Predictions of a model fitted to DFT for known or invented materials:

Task: estimate the ML-r2SCAN+rVV10 result for K3InTeS2 (space group C2).
Answer: conduction-band effective mass 0.36 mₑ

Q: What does ML-r2SCAN give for K2SrF6 (space group Immm)?
A: The conduction-band effective mass is 9.1 mₑ.

Task: estimate the ML-r2SCAN result for ZnSnAs4O12 (space group C2/c).
Answer: conduction-band effective mass 0.90 mₑ

Q: What does ML-r2SCAN+rVV10 give for KNa2Ag3Sb2 (space group R-3m)?
A: The conduction-band effective mass is 0.214 mₑ.

Q: What does ML-r2SCAN+rVV10 give for Na2Y2SnS6 (space group C2/m)?
A: The conduction-band effective mass is 0.68 mₑ.

Q: What does ML-r2SCAN give for Tl2Al2Sb2O7 (space group P-3m1)?
A: The conduction-band effective mass is 0.59 mₑ.

Q: What does ML-r2SCAN+rVV10 give for Sc2SnO4 (space group C2/c)?
A: The conduction-band effective mass is 1.11 mₑ.

Q: What does ML-r2SCAN+rVV10 give for TaNb2Ga3O12 (space group P1)?
A: The conduction-band effective mass is 2.39 mₑ.